Machine-learning estimates, not calculations

We ran ML-estimated r²SCAN+rVV10 on NiSb(101̄0) on top of SrTl(100) and found that its separation work is 1.83 J m-2.
We ran ML-estimated r²SCAN+rVV10 on cubic CuI(100) on top of cubic CdSe(100) and found that its separation work is 0.72 J m-2.
We ran ML-estimated r²SCAN+rVV10 on PtSn(101̄0) on top of Ta₂Se₃(101̄) and found that its separation work is 0.67 J m-2.
We ran ML-estimated r²SCAN+rVV10 on VRh₃(111) on top of Li₂O(111) (remark: this method failed a lab check: work of separation) and found that its separation work is 0.86 J m-2.
When KInTe₂(100) on top of CaCd₂P₂(0001) is calculated with ML-estimated r²SCAN+rVV10, the separation work is 0.45 J m-2.
We ran ML-estimated r²SCAN+rVV10 on TaB₂(0001) on top of cubic CdS(111)A (remark: this method failed a lab check: work of separation) and found that its separation work is 2.44 J m-2.
We ran ML-estimated r²SCAN+rVV10 on hexagonal NbN(101̄1) on top of VB₂(101̄1) and found that its separation work is 5.48 J m-2.
We ran ML-estimated r²SCAN+rVV10 on I41/amd SrCu2O2(101) on R-3m BaTiF6(11-20) and found that its separation work is 0.61 J m-2.